Learned estimates of DFT results (not calculations):

Ag₄Sc₅ in I4/mmm by ML-DFT-r2SCAN → hyperbolic bandwidth 0.000 eV
Co₃PdIn₄ in P4/mmm by ML-DFT-r2SCAN → hyperbolic bandwidth 0.000 eV
CaPdAlMg2 in I-4m2 by ML-DFT-r2SCAN → hyperbolic bandwidth 0.000 eV
HfY3Rh2 in P4mm by ML-DFT-r2SCAN → hyperbolic bandwidth 0.000 eV
In₈PdGa₂ in C2/m by ML-DFT-r2SCAN → hyperbolic bandwidth 0.000 eV
Zr₃ScGe₃PPt₂₀ in P4/mmm by ML-DFT-r2SCAN → hyperbolic bandwidth 0.000 eV
Mo₂PdRu₁₂Rh in Pmma by ML-DFT-r2SCAN → hyperbolic bandwidth 0.000 eV
Sc₈As₃NS₃ in R-3m by ML-DFT-r2SCAN → hyperbolic bandwidth 0.000 eV
Zr5Fe4Sn in P1 by ML-DFT-r2SCAN → hyperbolic bandwidth 0.000 eV
ScIr₄Fe₃ in P4/mmm by ML-DFT-r2SCAN → hyperbolic bandwidth 0.000 eV
Sr₂IrPt₃Fe₄ in P-4m2 by ML-DFT-r2SCAN → hyperbolic bandwidth 0.000 eV
Lu₂Mn₂Al₄Te₄Rh₃ in P2/m by ML-DFT-r2SCAN → hyperbolic bandwidth 0.001 eV
Sr₂NiIn in R3m by ML-r2SCAN+rVV10 → hyperbolic bandwidth 0.000 eV
HfZr₃Ge₂C₂ in R3m by ML-DFT-r2SCAN → hyperbolic bandwidth 0.000 eV
CaMgCu₂P₂ in P-3m1 by ML-DFT-r2SCAN → hyperbolic bandwidth 0.000 eV
Ti₃V₁₂P₁₈C₄ in P6/mmm by ML-DFT-r2SCAN → hyperbolic bandwidth 0.000 eV
Co₂NiCrN in P4/mmm by ML-DFT-r2SCAN → hyperbolic bandwidth 0.000 eV
Hf₅Cu₄P₄ in I4/m by ML-DFT-r2SCAN → hyperbolic bandwidth 0.000 eV
SrMg₂Cd₃ in P6/mmm by ML-DFT-r2SCAN → hyperbolic bandwidth 0.000 eV
Pd₈Zn₂Si in C2/m by ML-DFT-r2SCAN → hyperbolic bandwidth 0.000 eV
NdPtSb in I4/mmm by ML-DFT-r2SCAN → hyperbolic bandwidth 0.000 eV
Sc₃Co₄Al in Pmmm by ML-DFT-r2SCAN → hyperbolic bandwidth 0.000 eV
FePdPt4P in P4/mmm by ML-DFT-r2SCAN → hyperbolic bandwidth 0.000 eV
WCrSi₂ in Amm2 by ML-DFT-r2SCAN → hyperbolic bandwidth 0.000 eV